Estimates, from a fitted model

For each compound: ML-estimated polycrystalline shear modulus [gigapascals]; ML-estimated formation enthalpy [eV per atom]
molybdenum carbide (MoC) | 238, -0.19
europium cadmium antimonide (Eu$_2$CdSb$_2$) | 24.5, -0.97
Mg-Ta compound Mg$_4$Ta | 31.7, 0.08
Ni$_4$Sb$_{3.4}$Ga$_{8.6}$ | 41.1, -0.29
niobium vanadium boride (Nb$_{0.7}$V$_{0.3}$B$_{1.99}$) (P6/mmm) | 228, -0.74
O$_{0.8}$Co$_{6.32}$W$_{0.44}$Te$_{0.44}$ | 68, -0.16
Pr-Ta-Sn compound PrTaSn$_3$ | 43.1, -0.51
Ga2(FeSi)3 (P-1) | 97, -0.31
Fe-Ni compound Fe$_2$Ni$_{15}$ | 85, -0.08
Ti-Nb-Mo compound TiNbMo | 55, -0.12
W0.83Ru0.17 | 143, 0.03
SrCr4O13 | 14.1, -1.84
V3SbPb3O12 | 28.8, -1.98
Nb11V4Co3Si10B6 | 139, -0.72
BaO₃Pt | 32.8, -1.79
cesium gallium hydride (Cs$_5$Ga$_3$H$_{14}$) | 6.7, -0.30
Ga-Ti-Fe compound GaTi$_{0.02}$Fe$_{0.98}$ | 54, -0.19
HS | 4.94, -0.12
V2AlCo9 | 83, -0.17
CCeSi$_5$Zr$_3$ | 89, -0.81
SmCo₂Si₂ | 92, -0.74
Rb2ZnS2 | 11.2, -1.28
zirconium silver fluoride (ZrAgF$_5$) | 15.2, -3.17
As2CdSc2Ti | 55, -0.98